ML-DD-RSH-CAM predicts that an Ag-on-Sr antisite defect (AgSr) in SrAg2O4 (space group P42/mmc, No. 131) (remark: further charges may be stable) has a (0/−1) charge transition level above the VBM of 2.36 eV.

ML-HSE predicts that an Al atom occupying a Ti lattice site (AlTi) in K2TiO3 (space group Cmcm, No. 63) (remark: further charges may be stable) has a (0/−1) charge transition level above the VBM of 1.40 eV.